Task: estimate the ML-r2SCAN meta-GGA result for NaNdPdO3 [C2/m] (at 300 K).
Answer: phononic part of the thermal conductivity 5 W/(m·K)